Estimates, from a fitted model

Columns: ML-estimated E_g [electron-volts]; ML-estimated ΔH_f [eV per atom]; ML-estimated thermal conductivity κ [W/(m K)]; ML-estimated volume per atom [Å³]; ML-estimated bulk modulus B [GPa]
K0.2Rh0.96Zr1.8O4 | 1.65 -2.90 3.2 12.4 171
ClCu2S | 1.98 -0.48 1.8 17.8 54
CeCd2.96Mn0.04P3 | 0.73 -0.62 2.4 23 63
Ag0.42Sb1.6Bi0.4S3 | 1.18 -0.28 0.66 24 35.5
CuHgGa0.05In0.95Te3 | 0.65 -0.27 1.0 31 42.2
Cr0.02In3.98Sb4CdS | 0.37 -0.23 2.5 32 48.2
Mg0.57Mn0.43SiN2 | 3.90 -1.25 11 10.9 178
BaBeSe2 | 3.24 -1.61 1.8 25 47.8
SiOs0.05C0.95 | 2.19 -0.31 90 10.7 209
Mg4SiB6SO14 | 7.35 -2.82 7.3 10.0 156
CrLi2O6Te | 2.37 -1.92 3.5 10.0 112
K5O30Ta11 | 3.95 -2.99 2.8 13.8 127
Ru0.94I0.06S1.96 | 1.33 -0.66 13 15.1 179
Y2ZnS4 | 2.78 -1.99 3.1 24 72
Si2.2Ge0.8N4 | 4.81 -0.99 27 10.9 220
Na2S4Si | 3.05 -1.05 1.3 23 22.6
As0.02P0.98 | 0.46 -0.02 17 20 24.8
cubic PbS0.2O0.8 (Fm-3m) | 1.61 -1.02 1.7 22 24.7
Y0.15AlIn0.85Ag2Te4 | 1.55 -0.42 0.68 31 38.8
Cs3Bi0.39Sb1.61Br9 | 2.44 -1.31 0.27 38 13.3
CrNdSe3 | 0.72 -1.43 1.5 22 85
Bi0.08Sb0.92I | 0.86 -0.24 0.55 38 17.7
Cd0.98In0.02S | 2.47 -0.77 9 25 60
MoO5Sn2 | 2.28 -1.80 3.0 15.6 36.8
hexagonal C0.99N0.01 (P6_3/mmc) | 3.82 -0.01 130 8.5 106
Sr3Bi0.96Cr0.1F0.97H0.05 | 0.51 -1.67 0.76 30 39.4
DyFeH5 | 1.85 -0.39 3.7 8.2 81
BiCl4Sc2SeZn | 1.47 -1.71 1.4 26 29.9
Cd3.95Mn0.05O3 | 1.53 -1.12 2.7 15.3 106
BaH4O6Se | 5.27 -1.48 1.1 12.2 30.6
Cl9LiRe2 | 1.70 -0.99 1.2 24 14.8
Bi2Te1.9S1.1 | 0.27 -0.22 1.0 31 38.9